Rough figures, taken from calculations and perturbed at random

Q: What does approximate HSE06 give for the V_O defect with the N-on-O substitution as its nearest neighbour in monoclinic HfO2?
A: The binding energy of the complex formed via N_O(+2) + v_O(+2) → N_O–v_O(+4) is -0.56 eV.